# Output of a DFT surrogate for possibly hypothetical materials

Calculations on Pb₂FeSbO₆ (space group #146) with ML-r2SCAN+U yield an elastic shear modulus of 44.0 GPa.
Calculations on Sc(0001) on RuSi(110) (caesium chloride structure) with ML-r2SCAN+rVV10 (remark: this method failed a lab check) yield an ideal work of separation of 3.91 J/m².
Calculations on the (01-12) surface of IrIn2 (space group R-3m) with ML-r²SCAN yield a work function Φ of 4.20 eV.
With ML-r2SCAN, quasi-harmonic to first order, we obtain for ThFe2Ir3 (space group I4/m) a direction-averaged linear expansion coefficient α_L(300 K) computed with the r2SCAN functional of 8.2 ppm/°C.
With ML-r²SCAN, we obtain for the V₂PdGa(100) surface (space group #123) a surface energy σ of 1.97 J/m².
Calculations on amorphous Si91Al9 oxynitride with 28% N with ML-HSE06 (remark: a learned potential made the glass) yield a predicted bandgap energy with band tails included of 4.88 eV.
With ML-HSE06 + spin-orbit coupling, we obtain for Al0.625Ga0.375As0.0625Sb0.9375/In0.1875Al0.8125Sb on InAs(001) (remark: this method failed a lab check) a valence band offset (Al₀.₆₂₅Ga₀.₃₇₅As₀.₀₆₂₅Sb₀.₉₃₇₅ relative to In₀.₁₈₇₅Al₀.₈₁₂₅Sb) of -0.01 eV.
Calculations on Cr2MgRhAl2 (space group P-3m1) with ML-r²SCAN yield a B_0 of 110 GPa.
Calculations on BaRa₂TiO₅ (space group #71) with ML-r²SCAN (remark: without LO-TO splitting) yield a highest-frequency Γ mode without LO–TO splitting of 641 1/cm.
Calculations on the BaMgO₂(112̄1) surface (space group #152) (from the bulk band edges) with ML-r²SCAN yield an ionization potential of 4.83 eV.
With ML-r²SCAN, we obtain for the Pt₃Sr/amorphous ZrO₂ interface (remark: a learned potential made the glass; this method failed a lab check) an effective work function of the metal on the dielectric of 4.00 eV.
Calculations on As₀.₄₂S₀.₅₈ glass with ML-HSE06 (remark: a learned potential made the glass) yield a predicted E_g excluding tail states of 2.66 eV.
Calculations on the LaPt₆Au₄(112) surface (space group #12) with ML-RPBE yield a RPBE ΔE_ads(*H) of -0.45 eV.
With ML-r2SCAN+rVV10 with HSE06 band edges, we obtain for K on Ba's site in Ba2ZnSb2 (space group Ibam) (in the growth that favours it most) (remark: further charges may be stable) a formation energy (E_F = E_g/2) of 0.11 eV.
Calculations on Ge₀.₂Si₀.₁₁As₀.₁₅Te₀.₅₄ glass with ML-r2SCAN+rVV10 (remark: a learned potential made the glass) yield a formation energy per atom (E_form) of 0.06 eV atom⁻¹.
With ML-HSE06 + spin-orbit coupling, we obtain for the Al₀.₁₈₇₅In₀.₈₁₂₅P/Al₀.₁₈₇₅Ga₀.₈₁₂₅As₀.₃₁₂₅P₀.₆₈₇₅ heterojunction on GaAs₀.₃₇₅P₀.₆₂₅(001) (remark: this method failed a lab check) a valence band offset (In₀.₈₁₂₅Al₀.₁₈₇₅P relative to Al₀.₁₈₇₅Ga₀.₈₁₂₅As₀.₃₁₂₅P₀.₆₈₇₅) of 0.06 eV.